Values estimated by a neural network for known or invented materials

ScSbSe₃ in No. 62 / ML-HSE / high-frequency relative permittivity 9.4
Ni₃SnSi in No. 62, (0 0 1) slab / an ML model of the study of adsorption in HSE06+D4 (starting from r2SCAN's structures) / adsorption energy ΔE_H calculated with HSE06+D4 -0.63 eV